Estimated by a model fitted to DFT

1. 4H-SiC, nearest-neighbor pair of an extra, interstitial N atom and B in place of one Si atom: estimated HSE06 fixed-charge binding energy for B_Si(-1) + N_i(+1) → B_Si–N_i(0) 2.27 eV
2. wurtzite GaN, single Na interstitial with the Ca-on-Ga substitution as its nearest neighbour: ML-predicted HSE06 E_B (neutral) 3.32 eV
3. monoclinic HfO2, complex of Se substituting for O and Si on the Hf sublattice at nearest-neighbour separation: ML-HSE06 (remark: shallow levels aren't counted) location of ε(+8/+6) above the valence band edge 0.31 eV
4. zinc-blende GaAs, Ti_Ga-K_i pair: surrogate HSE06 equilibrium binding energy at the conduction band's bottom 0.12 eV
5. wurtzite AlN in P63mc, single Se atom replacing N adjacent to Cd at a site normally held by Al: estimated HSE06 energy gain upon Cd_Al(+1) + Se_N(+3) → Cd_Al–Se_N(+4) 1.57 eV
6. rutile germania in P4₂/mnm, tetragonal, vanadium in an interstitial position next to an As-for-O substitution: ML-DFT-HSE06 complex binding energy for (As_{O}-vanadiumᵢ)⁸⁺ from As_{O}⁵⁺ + vanadiumᵢ³⁺ (energy released on pairing) -2.78 eV
7. InGaZnO4 in P2/m, nearest-neighbor pair of Sn replacing a Ga atom and a P_In substitution, an ordered alloy: estimated HSE06 binding energy (positive if they attract) (Fermi level at the valence band's top) -0.47 eV
8. silicon, first-neighbour pair formed by Li at an interstitial site and one Se atom in place of a host Si atom: surrogate HSE06 (remark: shallow levels aren't counted) location of ε(+2/+1) above the valence band edge 0.18 eV
9. beta-Ga2O3, extra O atom between lattice sites as a nearest neighbour of the Ag_Ga substitutional defect: surrogate HSE06 (remark: shallow levels aren't counted) transition level for -1/-2 relative to the VBM 2.51 eV
10. baddeleyite (ZrO₂), substitutional germanium on the zirconium site complexed with a vanadium interstitial: ML-HSE06 hybrid DFT (remark: shallow levels aren't counted) charge-state transition level (3+/2+) referenced to the VBM 2.39 eV
11. β-Si3N4, Sc_Si-Fe_i pair: surrogate HSE06 (remark: shallow levels aren't counted) +1/0 ionization level above the VBM 1.37 eV
12. hexagonal La2O3, carbon interstitial beside silicon in place of one lanthanum atom: ML-predicted HSE06 (remark: shallow levels aren't counted) E(-1/-3) − E_VBM 4.77 eV
13. rhombohedral LaAlO3 in R-3c, Lu_La-Si_Al complex: ML-estimated HSE06 association energy for Lu_La(+1) + Si_Al(+1) → Lu_La–Si_Al(+2) -0.11 eV
14. C in Fd-3m, complex of substitutional In on the C site and the C vacancy at nearest-neighbour separation: surrogate HSE06 (remark: shallow levels aren't counted) 0/-1 ionization level above the VBM 1.72 eV
15. HfZrO4 in Pc, Y on the Hf sublattice adjacent to S at a site normally held by O, an ordered alloy: ML-predicted HSE06 (remark: shallow levels aren't counted) thermodynamic +5/+3 level above the valence band 1.23 eV
16. zinc-blende AlAs in F-43m, extra, interstitial H atom beside a Cl_i interstitial: surrogate HSE06 pair binding energy for a Fermi level at the conduction band's bottom -0.02 eV
17. Ge in Fd-3m, Pd migration by the interstitial mechanism, diamond-cubic, charge +1: ML-predicted r2SCAN energy barrier for diffusion (excluding formation) 0.1 eV
18. sinoite (Si2N2O), Co_i interstitial beside Al on the Si site: estimated HSE06 association energy for Al_Si(-1) + Co_i(-1) → Al_Si–Co_i(-2) -0.34 eV
19. cubic In2O3, nearest-neighbor pair of a Zr atom occupying an In site and Sc in place of one In atom: ML-estimated HSE06 association energy for Sc_In(0) + Zr_In(+1) → Sc_In–Zr_In(+1) 0.08 eV
20. GaSb in F-43m, Br migration by the interstitial mechanism, zinc-blende, charge -1: estimated r2SCAN long-range migration barrier 1.12 eV
21. zinc-blende InP, substitutional Al on the In site and Ga substituting for P on neighbouring sites: estimated HSE06 binding energy (positive if they attract) (Al_In(0) + Ga_P(+2) → Al_In–Ga_P(+2)) 0.28 eV
22. wurtzite ZnO, complex of Ga on the Zn site and La substituting for Zn: surrogate HSE06 energy gain upon Ga_Zn(+1) + La_Zn(+1) → Ga_Zn–La_Zn(+2) -0.39 eV
23. alpha-quartz SiO2 in P3221, V_Si-F_i pair: estimated HSE06 binding energy (positive if they attract) (between neutral defects) 2.23 eV
24. bulk hexagonal BN, substitutional W on the B site directly beside P substituting for B: ML-estimated HSE06 (remark: shallow levels aren't counted) position of the +3/+2 level above the VBM 1.5 eV